Surrogate-model predictions

## MAX-phase V2GaC(0001)/monoclinic Hf2Te(001) stack
estimated r2SCAN+rVV10 results
work of separation: 2.71 J/m²

## rhombohedral Bi3Se4(0001)/CsCl-type TlCl(100) stack
estimated r2SCAN+rVV10 results
remark: this method failed a lab check: work of separation
work of separation: 0.2 J/m²